Estimates, from a fitted model

Columns: ML-estimated band gap [eV]; ML-estimated bulk modulus [GPa]
BiSBr0.12Cl0.88: 1.88 30.7
monoclinic Ir0.9Co0.1P2 (space group P2_1/c, monoclinic): 0.86 213
SbN2: 1.81 66
LaTaO2Br: 1.00 71
cubic Zn0.986Te0.755Sb0.2564Sc0.0026 (space group F-43m, cubic): 1.63 51
Sm1.94Gd0.06Te3: 0.69 57
GeMg3Rb2Se6: 2.33 23.5
orthorhombic OsI4 (space group Cmmm, orthorhombic): 0.88 14.9
CaP2S8Zr: 2.38 29.4
Tl2GeS3: 2.09 20.7
NaY(CN2)2: 4.30 63
CsInO2: 3.49 64
Zn0.75Mg0.25F2: 8.43 98
ZnCu1.55Ag0.45SnSe4: 0.98 58
Mg6Se5F2: 3.85 60
TlSb0.99Nb0.01O2: 2.38 26.0
Dy0.69Tm0.31CoO3: 1.50 204
Bi1.05Sb0.95Te1.7S1.3: 0.28 41.4
SrLaAlS4: 3.51 52
Na2Be8CrSb8: 0.40 50
orthorhombic AgGaSiS4 (space group Fdd2, orthorhombic): 3.40 43.9
Ca3Cu2(ClS2)2: 2.09 50
TaF4: 2.78 43.6
Tb2VCoO6: 1.03 172